Estimates, from a fitted model

For each compound: ML-estimated room-temperature thermal conductivity [W/(m K)]; ML-estimated highest phonon frequency [cm⁻¹]; ML-estimated shear modulus [GPa]; ML-estimated modulus of elasticity [GPa]
Lu4Ge3O12 | 5.2, 880, 56, 150
Ca(HS)$_2$ | 7.1, 2900, 11.6, 29
Cd$_{0.62}$Be$_{0.38}$Te | 2.18, 460, 19.7, 52
CrSnS$_3$ (R$\bar{3}$) | 1.69, 370, 25.1, 60
KB$_9$W$_3$ | 29.7, 950, 179, 420
KAgSO$_4$ | 1.06, 1100, 14.6, 37
GdAgTeO | 1.38, 410, 30.0, 75
SiAg2Se3 | 0.216, 460, 13.5, 37
NiAsSe3 | 2.91, 300, 22.1, 56
LaFeSe$_3$ | 1.14, 240, 26.4, 70
Cr$_{0.5}$Re$_{0.5}$S$_2$ (P4$_2$/mnm) | 11.1, 430, 44.0, 110
Zr$_{1.12}$Ir$_{0.98}$Sn$_{0.09}$Sb$_{0.81}$ | 5.5, 230, 67, 170
NaSmF$_4$ (I4$_1$/a) | 3.81, 410, 30.9, 78
Cu$_3$GeO | 15.4, 470, 32.4, 90
BaCS3 | 1.08, 1200, 11.5, 29
Ag$_3$NbS$_{3.91}$Se$_{0.09}$ | 0.89, 420, 12.0, 31
GePSe | 3.87, 420, 17.4, 44
RbNa6VO6 | 1.27, 770, 24.2, 62
Ge$_2$In$_2$NiSe$_6$ | 1.07, 300, 18.5, 48
Zn$_2$Ru | 28.8, 250, 64, 170
KNdZr2O6 | 2.83, 780, 82, 200
La0.94Y0.06O2 | 3.42, 690, 56, 150
Cu3NbS3.7Te0.3 (P-43m) | 3.15, 430, 25.7, 63
Cu$_2$P$_{1.5}$V$_{0.5}$O$_7$ | 2.48, 1200, 41.4, 110